About these data: all values are estimated by a machine-learned model of the named method and are neither calculated nor measured. Some random noise has been added.

The dopant segregation energy (best interface site relative to the semiconductor interior, negative if the interface is preferred) obtained with ML-estimated r2SCAN for the W_i defect at the interface of Si(001) with an overlayer of ZrNi2Si2 (remark: an idealized interface) is about -2.1 eV.
Our ML-estimated r2SCAN estimate of the dopant segregation energy for the vanadium interstitial at the interface of V3Si on Ge(001) (remark: an idealized interface) is -2.8 eV.
The entry for the Sc_i defect where amorphous Al2Hf2O7 meets Si(001) (remark: an idealized interface; a learned potential made the glass) records the ML-estimated r2SCAN dopant segregation energy (positive if the dopant prefers the semiconductor interior to every interface site) as -3.7 eV.
The interfacial segregation energy obtained with ML-estimated r2SCAN for NbGe2 (CrSi2 type) on Si(001) with the Cu interstitial at the interface (remark: an idealized interface) is -1.4 eV.
With the ML-estimated r2SCAN functional, the interface segregation energy (lowest-energy interface site minus semiconductor bulk site) for an interface between PtGe2 and Ge(111) containing a single N atom replacing Ge (remark: an idealized interface) works out to about -1.9 eV.
ML-estimated r2SCAN | an interface between amorphous Sc0.9Hf0.1O1.55 and Si(001) containing B at an interstitial site (remark: an idealized interface; a learned potential made the glass) | dopant segregation energy | -2.9 eV
For an interstitial Li atom in the interfacial region of Er/Si(111) (remark: an idealized interface), the ML-estimated r2SCAN segregation energy (dopant energy at the best interface site minus that inside the semiconductor) is 0.0 eV.
ML-estimated r2SCAN puts the segregation energy (dopant energy at the best interface site minus that inside the semiconductor) for P on a host lattice site at the SiGe(110) face beneath a layer of RhSi (FeSi type) (remark: an idealized interface) at about -1.6 eV.
We consider the Sc interstitial where Sr meets Ge(111) (remark: an idealized interface), for which the ML-estimated r2SCAN segregation energy (negative when the best interface site is more stable than a site inside the semiconductor) is -1.4 eV.
Property: interface segregation energy (lowest-energy interface site minus semiconductor bulk site); system: the ScGa2 (relaxed from COD 1523235)/Si(001) heterointerface hosting Te on a host lattice site (remark: an idealized interface); ML-estimated r2SCAN value: about -1.4 eV.
In the ML-estimated r2SCAN description of the Cl_i defect at the interface that Si(110) forms with CuS2 (remark: an idealized interface), the bulk-to-interface segregation energy is -3.8 eV.
For Sb on the Si sublattice placed at the Al-on-Si(110) interface (remark: an idealized interface), the ML-estimated r2SCAN segregation energy per atom (most stable interface position minus a position inside the semiconductor) is about -1.3 eV.
We report the ML-estimated r2SCAN minimum segregation energy (interface minus semiconductor interior, at the most favourable site) for one Te atom in place of a host Si atom at the plane of contact between Ag and Si(110) (remark: an idealized interface) as about -2.5 eV.
